{"formula": "PdP2", "sg": "#166", "xc": "ML-r²SCAN+D4", "shear modulus μ [GPa]": 47}
{"formula": "Y4GaTb3", "sg": "P2/c", "xc": "ML-r²SCAN+rVV10", "shear modulus μ [GPa]": 28}